tetragonal CsMnP [P4/nmm, tetragonal]; ML-r²SCAN+rVV10; electron effective mass: 0.60 electron masses